Calculated results with some random noise added

[approximate HSE06] monoclinic HfO2 (space group P21/c), F_i defect and substitutional C on the O site on neighbouring sites (remark: C_O–F_i can rearrange into a lower defect; F_i can rearrange into a lower defect): reaction energy gain for C_O(+1) + F_i(-1) → C_O–F_i(0) = 2.03 eV